# Neural-network predictions for possibly hypothetical materials

At the ML-DFT-r2SCAN level, MgInAgB3Pd3 in No. 14 shows a G of 47.0 GPa.

At the ML-DFT-r2SCAN level, TmScMn4 in No. 216 shows a bulk modulus B0 of 59 GPa.

At the ML-DFT-r2SCAN level, crystalline Nb3CoC4 on an a-Al2O3 substrate (remark: a learned potential made the glass) shows an unrelaxed Wad of 1.05 J/m^2.

According to ML-r2SCAN+rVV10, the (001) face of KGeSi2As3 in No. 12 (from the bulk band edges) has a VBM depth below vacuum of 3.51 eV.

At the ML-DFT-r2SCAN level, BaSi2P2 in P42mc shows a static εr of 15.9.

According to ML-DFT-r2SCAN, a pair of As_Mn and Mn_As antisite defects in La4Mn2As5 in No. 164 (charge: 0) has a defect formation energy E_form of a closely spaced antisite pair of 3.46 eV.

At the ML-r2SCAN+rVV10 level, the cubic AlP(111)A/hexagonal Ru(10-10) interface (remark: this method failed a lab check) shows an interfacial work of separation of 3.68 J/m^2.

According to ML-OFR2, Mg2Ag2SbAu14 in No. 225 has a formation energy of -0.14 eV/atom.

According to ML-DFT-HSE06, Al on Ge's site in GeSe2 in Fdd2 (remark: further charges may be stable) has a transition level ε(0/1-) measured from the VBM of 0.55 eV.

At the ML-r2SCAN+rVV10 level, Ge2Si3Se3 in No. 148 shows a bulk modulus B0 of 32.4 GPa.

At the ML-r2SCAN+rVV10 with HSE06 band edges level, Fm-3m Au(100) on Pmn21 Cu2MgSiS4(010) (remark: this method failed a lab check) shows an n-type barrier height of 1.84 eV.

At the ML-r2SCAN with HSE06 band edges level, F on O's site in HfMo2O8 in C2/c (in the growth that favours it most) (remark: further charges may be stable) shows a formation energy with the Fermi level at midgap of -0.22 eV.

At the ML-r2SCAN+rVV10 level, BL HfVS4 (remark: this method failed a lab check) shows a work of adhesion of 0.314 J/m^2.

According to ML-r2SCAN+rVV10, the cubic RbCaF3(100)/hexagonal Sc2O2S(0001) interface (remark: this method failed a lab check) has an interfacial work of separation of 0.68 J/m^2.

At the ML-r2SCAN+rVV10 level, the cubic TiCoSb(110)/rhombohedral InSe(0001) interface (remark: this method failed a lab check) shows an interfacial work of separation of 0.76 J/m^2.

According to an ML model of a learned potential, non-crystalline SiO2-Ta2O5 (molar ratio 90.1:9.9) has a density (d) of 3.07 g/cm3.